Machine-learning estimates, not calculations

## 4H-SiC, complex of a single Fe interstitial and H at an interstitial site at nearest-neighbour separation
ML-estimated HSE06 results
binding energy associated with Fe_i(+1) + H_i(-1) → Fe_i–H_i(0): 1.33 eV

## monoclinic ZrO2, complex of iron at a zirconium site and a strontium atom occupying a zirconium site
ML-HSE06 results
binding energy (positive if they attract) (between neutral defects): 0.94 eV

## wurtzite GaN, Cu_i defect adjacent to Ca on the Ga sublattice
estimated HSE06 results
binding energy (positive if they attract) (Fermi level at mid-gap): 0.89 eV

## SiGe, ordered as zinc blende (the real alloy is random), Sn substituting for Ge and interstitial Be side by side
ML-HSE06 results
complex binding energy, Sn_Ge(0) + Be_i(0) → Sn_Ge–Be_i(0): 0.19 eV

## anatase (TiO2), one Mo atom in place of a host Ti atom directly beside Al substituting for Ti
ML-predicted HSE06 results
binding energy (positive if they attract) (between neutral defects): 2.77 eV

## 2H-MoS2, Zr-on-Mo substitution adjacent to a single O atom replacing S
estimated HSE06 results
binding energy (positive if they attract) (O_S(0) + Zr_Mo(-2) → O_S–Zr_Mo(-2)): 0.38 eV

## wurtzite AlN, Na occupying one Al site next to the Ga-on-N substitution
ML-HSE06 results
complex binding energy for total charge -2: 0.53 eV

## alpha-quartz GeO2 in P3121, Se on O's site next to interstitial Ge
ML-predicted HSE06 results
complex binding energy for total charge +2: 0.39 eV